Estimates, from a fitted model

# ML-estimated Debye temperature of SbPtB: 287 K
YSP has an ML-estimated Debye temperature θ_D of approximately 395 kelvin.
A: Pb0.08Si0.92O2 has an ML-estimated θ_D of 462 K.
CuO2P3 (ML-estimated Debye characteristic temperature: 418 K)
Caption: ScAuI unit cell. ML-estimated Debye temperature θ_D: 213 kelvin.
The material of interest, Li(PS)2, has an ML-estimated Debye temperature of 319 kelvin.
The standard ML-estimated Debye temperature of Tm3Al9Te2Pt7 is 280 kelvin.